Output of a DFT surrogate for real and hypothetical materials (not simulated directly)

[ML-DFT (r2SCAN)] Sr3Rh2S9 (R-3c, no. 167): bulk over shear modulus = 2.34
[ML-DFT (r2SCAN)] YIrAl5 (P21, no. 4): bulk over shear modulus = 1.50
[ML-DFT (r2SCAN)] ScCoCuIn (F-43m, no. 216): bulk over shear modulus = 1.82
[ML-DFT (r2SCAN)] Ba2Pa2S7 (C2/m, no. 12): bulk over shear modulus = 2.95